Estimates for ideal, clean interfaces

At the estimated r2SCAN+rVV10 level, CuZn(110) deposited on MoN-terminated MoN(11−20) (remark: this method has passed no lab check, and failed one on pairs that react) shows a reversible work per unit area to separate the interface into two free surfaces of 2.63 J/m^2.
At the estimated r2SCAN+rVV10 level, hexagonal ScB2(10-11)/hexagonal BaAl2O4(0001) (remark: this method failed a lab check: work of separation) shows a work per unit area to separate the interface into two free surfaces of 2.1 J/m^2.
At the estimated r2SCAN+rVV10 level, orthorhombic GdAlO3(100)/cubic GaSb(110) shows a work per unit area to separate the interface into two free surfaces of 0.51 J/m^2.
According to estimated r2SCAN+rVV10, monoclinic CaGa4O7(100)/orthorhombic Al4CO4(010) has a work per unit area to separate the interface into two free surfaces of 1.89 J/m^2.
According to estimated r2SCAN+rVV10, cubic Pd(111)/hexagonal MnSb(10-10) has a work per unit area to separate the interface into two free surfaces of 2.85 J/m^2.
At the estimated r2SCAN+rVV10 level, P4/mmm MnPd(001) on F-43m TiPtGe(100) (remark: this method failed a lab check: work of separation) shows a work per unit area to separate the interface into two free surfaces of 2.9 J/m^2.
At the estimated r2SCAN+rVV10 level, cubic LaZn(111)/cubic Mg2Ge(111) (remark: this method failed a lab check: work of separation) shows a work per unit area to separate the interface into two free surfaces of 1.39 J/m^2.
At the estimated r2SCAN+rVV10 level, tetragonal HfSiS(001)/cubic CdF2(110) (remark: this method failed a lab check: work of separation) shows a work per unit area to separate the interface into two free surfaces of 0.78 J/m^2.
According to estimated r2SCAN+rVV10, Pm-3m CsPbCl3(110) on P31c Si3N4(10-10) has a work per unit area to separate the interface into two free surfaces of 1.31 J/m^2.
According to estimated r2SCAN+rVV10, orthorhombic BaCu2Se2(101)/trigonal CaZn2As2(0001) has a work per unit area to separate the interface into two free surfaces of 0.78 J/m^2.
According to estimated r2SCAN+rVV10, tetragonal Gd2BiO2(001)/rhombohedral Ni3Se2(10-11) has a work per unit area to separate the interface into two free surfaces of 2.23 J/m^2.
According to estimated r2SCAN+rVV10, Im-3m W(110) on P-43m Cu3TaSe4(100) (remark: this method failed a lab check: work of separation) has a work per unit area to separate the interface into two free surfaces of 1.64 J/m^2.